Estimates, from a fitted model

Columns: ML-estimated E_g [eV]; ML-estimated thermal conductivity [W m⁻¹ K⁻¹]
NaTbP2Se6 | 2.0, 0.98
Sr5In4Te4S7 | 2.1, 0.75
copper cobalt oxide Cu3Co2O6 | 1.2, 7.2
KAgBr4 [P-42c] | 1.9, 0.428
NaTa(HO2)2 | 4.5, 1.43
ZnAs2SO7 | 4.8, 1.83
rubidium cadmium tin sulfide Rb2CdSnS4 | 2.9, 1.01
CdCu2(PS3)2 | 2.4, 1.18
CsLaS1.94Te0.06 | 3.5, 1.27
Na2Ga2SiS6 | 3.6, 1.43
GeSbTe3Se | 0.44, 0.59
Rb2SnCl5.58I0.42 | 3.4, 0.67
SrFeClO2 | 2.1, 2.97
K3Cu9(PS4)4 | 2.7, 1.04
K1.231Sr0.998Ce0.001P0.77O4 | 6.3, 1.40
Li3Er2P3O12 | 7.4, 2.48
CsP0.75As0.25Se2 | 2.0, 0.57
holmium lutetium vanadium oxide Ho0.08Lu0.92VO4 | 3.8, 6.9
In2CS | 1.5, 11.5
gallium indium sulfide Ga6In32S21 | 1.1, 0.83
RbK8Ga3P6 | 1.6, 1.12
SnS1.9Se0.1 | 2.1, 3.21
Sr10Si3O7 | 1.2, 1.47
Cu2Bi0.2Pb0.8GeSe2S2 | 1.4, 0.72